ML-r2SCAN+rVV10 and r2SCAN gives orthorhombic BaZnTeSe in I212121, No. 24 a magnitude of dh of 0.00 pC/N.
ML-r2SCAN and HSE06 predicts that trigonal SrIrSbO6 in P312, No. 149 has a magnitude of dh of 0.04 pC/N.
ML-r²SCAN gives orthorhombic Al2B4Sb3P3 in C2221, No. 20 a magnitude of dh of 0.10 pC/N.
ML-r2SCAN+rVV10 and r2SCAN predicts that tetragonal ordered Mg0.25Hg0.5Cd0.25S in I-42m, No. 121 has a magnitude of dh of 0.00 pC/N.
ML-r²SCAN gives trigonal HfB2O5 in P3121, No. 152 a magnitude of dh of 0.13 pC/N.
ML-r2SCAN+U and HSE06 predicts that rhombohedral VO(HCO2)2 in R3m, No. 160 has a magnitude of dh of 11.76 pC/N.
ML-r2SCAN+rVV10 and r2SCAN predicts that triclinic BaAg2GeSeS3 in P1, No. 1 has a magnitude of dh of 1.81 pC/N.
ML-r²SCAN predicts that AgZn2AlO4 in I-42m has a magnitude of dh of 0.05 pC/N.
ML-r2SCAN+U and HSE06 predicts that rhombohedral TaV2SeO6 in R3, No. 146 has a magnitude of dh of 5.49 pC/N.
ML-r2SCAN+rVV10 and r2SCAN gives CaIn2TeSe3 in P1 a magnitude of dh of 4.38 pC/N.
ML-r2SCAN and HSE06 predicts that tetragonal Ba2MnS2F2 in P-4m2, No. 115 has a magnitude of dh of 0.10 pC/N.
ML-r2SCAN+U and HSE06 predicts that monoclinic ZnLaScMoO6 in Pc, No. 7 has a magnitude of dh of 1.52 pC/N.
ML-r²SCAN predicts that BaB4S7 in Pmn21 has a magnitude of dh of 1.04 pC/N.
ML-r²SCAN gives tetragonal La4Cu4O4Te3S in P4mm, No. 99 a magnitude of dh of 0.58 pC/N.
ML-r²SCAN gives Na2Si2O5 in Ccc2 a magnitude of dh of 2.64 pC/N.
ML-r²SCAN gives orthorhombic SrPbBeO4 in P212121, No. 19 a magnitude of dh of 0.13 pC/N.